Machine-learning estimates for possibly hypothetical materials (not calculations):

Formula  Space group  Theory  Hole effective mass [m_e]
Li2Mg3InO8  C2/m  ML-r2SCAN+U  4.0
Ba1 Pu1 Rb2 Te4  P2/m, No. 10  ML-r2SCAN+rVV10  1.24